Machine-learning estimates, not calculations

[ML-predicted HSE06] monoclinic HfO2, N_i interstitial beside Se replacing an O atom (remark: shallow levels aren't counted): (+1/-1) level measured from the valence band maximum = 2.78 eV
[ML-HSE06] alpha-Al2O3, Ge substituting for Al next to substitutional Sr on the Al sublattice (remark: shallow levels aren't counted): transition level for +1/0 relative to the VBM = 0.83 eV